MoO$_3$(100) (Pnma) with a Te(10$\bar{1}$0) (P3$_1$21) overlayer by ML-r²SCAN+rVV10 with HSE06 band edges => E$_v$(Te) - E$_v$(MoO$_3$) 3.1 eV
β-Al1.5In0.5O3/β-AlGaO3 on β-Al0.25Ga1.75O3(001) by an ML model of a dielectric-dependent hybrid+SOC (remark: this method failed a lab check) => E$_v$(β-Al$_{1.5}$In$_{0.5}$O$_3$) - E$_v$(β-AlGaO$_3$) -0.1 eV
amorphous Si71Y25Mg4 oxynitride with 30% N by an ML model of a learned potential => mass per unit volume 3.3 g/cm^3
NbN(100)–single-layer PtS$_2$ interface by ML-r²SCAN+rVV10 => unrelaxed separation energy per unit area 2.0 J m⁻²
zinc metavanadate (P$\bar{1}$), point defect v$_\text{O}^{0}$, O-rich by ML-r²SCAN+U => E$_f$ 2.9 eV
Ca$_3$Ga$_6$Cu$_5$Ag$_8$Sn$_6$ (Immm) by ML-r2SCAN meta-GGA => shear modulus μ 29 GPa
LiF(100) (Fm$\bar{3}$m)/ScAlN$_2$(100) (Pmc2$_1$) [wurtzite (11-20)] stack by ML-r²SCAN+rVV10 (remark: this method failed a lab check) => ideal work of separation 0.9 J m⁻²
Nb5Pt2C4O5 (F-43m), (111) surface by ML-r2SCAN meta-GGA => surface formation energy 1.0 J m⁻²
Ge$_6$Rh$_2$S (R$\bar{3}$) by ML-r2SCAN meta-GGA => estimated bandgap 0.0 eV
Ti3C (P-3m1) by ML-DFT (PBEsol) => estimated bandgap 0.0 eV
Ga-Co-B glass (35 at.% Co and 29 at.% B, balance Ga) by ML-r2SCAN meta-GGA (remark: a learned potential made the glass) => per-atom formation energy 0.0 eV atom⁻¹
CdTe(110) (F$\bar{4}$3m)/MnAs(10$\bar{1}$1) (P6$_3$/mmc) stack by ML-r²SCAN+rVV10 (remark: this method failed a lab check) => ideal work of separation 0.9 J m⁻²
La-Ni-P glass (36 at.% Ni and 6 at.% P, balance La) by ML-r2SCAN meta-GGA (remark: a learned potential made the glass; the modulus is about 15% above a fully relaxed glass's) => modulus of elasticity in tension 36 GPa
La$_5$Au$_2$Sn (I4/mcm) by ML-r2SCAN meta-GGA => formation energy from the elements -0.7 eV atom⁻¹
GeO$_2$(110) (P4$_2$/mnm) with an AgScSe$_2$(0001) (P$\bar{3}$m1) overlayer by ML-r²SCAN+rVV10 with HSE06 band edges => E$_v$(AgScSe$_2$) - E$_v$(GeO$_2$) 3.8 eV
Fr5PaPd2S6O5 (P-1, No. 2) by ML-r²SCAN+rVV10 => effective mass of electrons 7 mₑ
Ga$_2$O$_2$Se (I4/mmm) by ML-HSE06 hybrid DFT => optical dielectric constant 5.9
Sc$_5$Mo$_3$ (P6$_3$/mcm) by ML-DFT (PBEsol) => formation energy from the elements 0.1 eV atom⁻¹
Cs$_4$KTlTi$_2$O$_7$ (P2$_1$) by ML-r2SCAN meta-GGA => shear modulus μ 11 GPa
Cmce Bi2TeO6(010) on Pm-3m PbTiO3(100) by ML-r²SCAN+rVV10 (remark: this method failed a lab check) => ideal work of separation 1.8 J m⁻²
interface of SiGe (Ge fraction 0.8125) with SiGe (Ge fraction 0.53125) on Si$_{0.25}$Ge$_{0.75}$(001) by ML-HSE06+SOC (remark: this method failed a lab check) => E$_v$(Si$_{0.1875}$Ge$_{0.8125}$) - E$_v$(Si$_{0.46875}$Ge$_{0.53125}$) 0.2 eV
Ag$_4$Be$_3$Sn$_2$Se$_9$ (P1), (1$\bar{1}$0) facet by ML-r²SCAN+rVV10 => surface formation energy 0.5 J m⁻²
C10H8O5 (P-1) by ML-r2SCAN meta-GGA => B$_0$ 15 GPa
Zr2AgAl2 (P4/mbm) by ML-r2SCAN meta-GGA => plasma frequency 2.6 eV